crystal; symmetry; theory; result
ZrZn3(001) surface; Pm-3m, No. 221; an ML model of the study of adsorption in HSE06+D4 (starting from r2SCAN's structures); adsorption energy E_ads of CO calculated using HSE06 with the D4 dispersion correction -2.12 eV
Mo3Al2N(110) surface; P4132, No. 213; ML-r2SCAN; ΔE_OOH* (r2SCAN) 2.08 eV
Sr4NiZn3(001) surface; Pmm2, No. 25; ML-RPBE; RPBE-calculated sulfur adsorption energy ΔE_S* -2.53 eV
Y9Fe12Ge8Sb4(013) surface; Immm, No. 71; ML-r2SCAN; meta-GGA (r2SCAN) adsorption energy for *H -1.01 eV